a P-3m1 HfTe2(0001)/Immm Sr2PdO3(001) stack was studied in ML-r2SCAN+rVV10 with HSE06 band edges (remark: this method failed a lab check), where its electron barrier height equals 1.10 eV.
Sc3GaN4 (Pmn21, #31) (temperature: 300) was studied in ML-r2SCAN+rVV10, where its isotopically pure average lattice thermal conductivity at 300 K (r2SCAN, BTE) equals 32.1 W/mK.
Rh2PdPt (211) (P4mm, #99) was studied in ML-r²SCAN, where its electron work function equals 5.00 eV.
Within ML-HSE06+SOC, the In0.625Al0.125Ga0.25P–In0.25Ga0.75As0.75Sb0.25 heterointerface (substrate: In0.625Al0.375As(001)) (remark: this method failed a lab check) is found to have a conduction band offset E_c(In0.25Ga0.75As0.75Sb0.25) − E_c(In0.625Al0.125Ga0.25P) of -0.38 eV.
TiVGe2B2 (P4/mcc, #124) was studied in ML-r²SCAN, where its shear elastic modulus equals 124 GPa.
TiTaGaC (P-3m1, #164) was studied in ML-r2SCAN, quasi-harmonic to first order, where its direction-averaged linear expansion coefficient α_L(300 K) computed with the r2SCAN functional equals 7.0 10⁻⁶/K.
Within ML-GGA-PBEsol, MnFeH2 (P4/mmm) is found to have a bulk modulus B_0 of 226 GPa.
Within ML-r²SCAN, Ca2BiTaO6 (Cmc21, #36) is found to have an electron band mass of 1.24 m0.
Within ML-r²SCAN, LaBi3In2 (Cmcm) is found to have an E_form of -0.41 eV atom⁻¹.
Fm-3m Au(110)/Immm LiC(112), fit 4 was studied in ML-r2SCAN+rVV10 (remark: this method failed a lab check), where its work of interfacial separation equals 1.08 J/m^2.
Within an ML model of a dielectric-dependent hybrid+SOC, the NaSbO3–LaScO3 heterointerface (substrate: LaScO3(001)) (remark: this method failed a lab check) is found to have a valence band offset E_v(NaSbO3) − E_v(LaScO3) of -0.43 eV.
Within ML-r2SCAN+rVV10 with HSE06 band edges, P6322 Ni3N(11-21) on Cmc21 Bi2GeO5(110) (remark: this method failed a lab check) is found to have an electron barrier height of 0.91 eV.
Li2MnI4 (Pnma) was studied in ML-r2SCAN+rVV10 (remark: without LO-TO splitting), where its highest Γ-point phonon frequency equals 277 1/cm.
Within ML-HSE06+SOC, the AlxGa1−xSb (x = 0.5)–In0.75Al0.125Ga0.125As0.0625P0.9375 heterointerface (substrate: GaAs0.5Sb0.5(001)) (remark: this method failed a lab check) is found to have a conduction band offset E_c(In0.75Al0.125Ga0.125As0.0625P0.9375) − E_c(Al0.5Ga0.5Sb) of -0.43 eV.
Within ML-r²SCAN, Te6As10W3Au2Se4 (I-4, #82) is found to have an effective mass of holes of 1.17 m0.
amorphous Hf49Ca26Si25 oxide was studied in ML-r2SCAN with HSE06's shift (remark: a learned potential made the glass; this method failed a lab check), where its predicted band gap energy by the Tauc method equals 5.83 eV.